| Formula | Theory | Remark | Ideal work of separation [J/m²] |
|---|---|---|---|
| Fd-3m ZnGa2O4(100) on Pna21 CdP2(100) | ML-r2SCAN+rVV10 | this method failed a lab check | 1.29 |
| P3₁21 GeO₂(101̄0)/P2₁/m ZrSe₃(001) interface | ML-r2SCAN+rVV10 | this method failed a lab check | 0.32 |
| Pm3̄m FeCo(110)/Fm3̄m TiN(100) interface | ML-r2SCAN+rVV10 | this method failed a lab check | 2.38 |
| P2/c YTaO₄(001)/R3m InGaZnO₄(112̄0) interface | ML-r2SCAN+rVV10 | this method failed a lab check | 1.34 |
| P4̄2₁m BaS₃(100)/I4₁/a BaAu₂O₄(112) interface | ML-r2SCAN+rVV10 | this method failed a lab check | 1.70 |
| Fd3̄m NdMg₂(110)/P6₃/mmc MoS₂(0001) interface | ML-r2SCAN+rVV10 | this method failed a lab check | 1.15 |
| Fm-3m CaS(100) on P3121 GeO2(10-10) | ML-r2SCAN+rVV10 | this method failed a lab check | 1.46 |
| P6₃mc InN(112̄0)/Fm3̄m YN(100) interface, fit 2 | ML-r2SCAN+rVV10 | this method failed a lab check | 1.31 |